Approximate values from a learned model for known or invented materials (not calculations):

formula & space group & system & theory & remark & result \\
\hline
crystalline MoIrN2 in contact with SiO2 & - & - & ML-r2SCAN & a learned potential made the glass; this method failed a lab check & effective work function 4.38 eV \\
Ca5Sb2Te2 & Cmce & calculated at 300 K & ML-r2SCAN+rVV10 & - & isotopically pure lattice thermal conductivity 1.13 W/(m K) \\
amorphous aluminum yttrium oxynitride (Al0.69Y0.31O0.226N0.849) & - & - & ML-r2SCAN+rVV10 & a learned potential made the glass & density 3.86 g/cm³ \\
calcium titanate & P21/c & interstitial Ti (Ti_i) & ML-HSE06 & further charges may be stable & transition level above valence band (0/-1) 4.75 eV \\
a-Mg0.55Hf0.45O1.45 & - & - & ML-r2SCAN+rVV10 & a learned potential made the glass & density 6.67 g/cm³ \\
GaAs/AlAs0.3125P0.5Sb0.1875 on Zn0.5Mg0.5S(110) & - & - & ML-HSE06 + spin-orbit coupling & this method failed a lab check & electron barrier from the first layer into the second -0.44 eV \\
InMoO3 (indium molybdenum oxide) & Pnma & - & ML-r2SCAN+U & - & shear modulus 73 GPa \\
Ba2La2NbAs5 (barium lanthanum niobium arsenide) & C2 & (110) face & ML-r2SCAN & - & ionization potential 3.54 eV \\
ordered Ca2In0.5Ga0.5SbP & P2/m & - & ML-HSE06 & - & estimated band gap 0.55 eV \\
GeNOF5 & P1 & - & ML-r2SCAN+rVV10 & - & shear modulus 12.0 GPa \\
In0.6875Al0.3125As0.0625Sb0.9375/InAs1−xPx (x = 0.9375) heterojunction grown on InAs(110) & - & - & ML-HSE06 + spin-orbit coupling & this method failed a lab check & electron barrier from the first layer into the second -0.71 eV \\
luzonite-type In0.25Ga0.75N & - & Ga-site Si (Si_Ga) & ML-DD-RSH-CAM & further charges may be stable & transition level above valence band (+1/0) 2.38 eV \\
BaF2(110)/Y2SiO5(20-1) junction & - & - & ML-r2SCAN+rVV10 & this method failed a lab check & work of separation 0.91 J/m² \\
Al-Co-Ni-Rh compound Al4CoNi2Rh2 & P-3m1 & - & ML-r2SCAN & - & estimated band gap 0.00 eV \\
Ir(001) on Li2O(110) (antifluorite structure) & - & - & ML-r2SCAN+rVV10 with HSE06 band edges & - & electron barrier 3.75 eV \\
Si0.5Sm0.5O1.27N0.32/InP & - & - & ML-r2SCAN with hybrid band edges & a learned potential made the glass; this method failed a lab check; 4f levels left out & electron barrier 2.90 eV \\
BaBiPO5 & P3221 & (10-10) surface & ML-r2SCAN+rVV10 & - & surface energy 0.64 J/m2 \\
FrTaN2 & I-42d & (100) surface, from the bulk band edges & ML-r2SCAN & - & ionization potential 3.73 eV \\
K3LuMgHfO6 & P6322 & - & ML-HSE06 & - & estimated band gap 5.51 eV \\
NbAg14Sb2Te16 & P3m1 & - & ML-r2SCAN+rVV10 & - & estimated band gap 0.00 eV \\
ordered In0.75Al0.25P & P-43m & Al_i migration, ion charge: 3, path: the easiest & ML-r2SCAN on a learned potential's paths & - & migration barrier 1.59 eV \\
Ni2ZrO4 & P4/mmm & (101) surface & ML-r2SCAN+U & - & ionization potential 5.53 eV \\
Ba2LaTaO6 (barium lanthanum tantalum oxide) & C2/m & (111) face, from the bulk band edges & ML-HSE06 & - & ionization potential 6.29 eV \\
RbBaPaO4 & I4mm & (112) surface & ML-r2SCAN & - & surface energy 0.73 J/m2 \\
Ca3As2S2 & I41/amd & (103) face & ML-r2SCAN+rVV10 & - & surface energy 0.65 J/m2 \\
Sc3AlO6 & P-1 & Mg on Al's site & ML-r2SCAN with HSE06 band edges & further charges may be stable & transition level above valence band (0/-1) 0.90 eV \\
Ca3Fe2TiO8 (calcium iron titanium oxide) & P21 & - & ML-r2SCAN+U & - & estimated band gap 2.49 eV \\
GaAs(100) contacted by HoRh(111) & - & - & ML-r2SCAN+rVV10 with HSE06 band edges & this method failed a lab check; 4f levels left out & electron barrier 0.78 eV \\
amorphous Si78La12Mg10 oxynitride with 34% N & - & - & an ML model of a learned potential & - & density 3.22 g/cm³ \\
In0.8125Ga0.1875As0.0625P0.9375/GaAs1−xSbx (x = 0.9375) heterojunction grown on InP(001) & - & - & ML-HSE06 + spin-orbit coupling & this method failed a lab check & hole barrier from the first layer into the second -1.13 eV \\
Hg0.4375Zn0.0625Cd0.5Te/InSb on CdTe(001) & - & - & ML-HSE06 + spin-orbit coupling & this method failed a lab check & hole barrier from the first layer into the second -0.39 eV \\
InHfSbS5 & P21/m & interstitial N (N_i) & an ML model of the study of a defect (r2SCAN, against HSE06's band edges) & further charges may be stable & defect's formation energy in mid-gap, under the growth that favours it 2.36 eV \\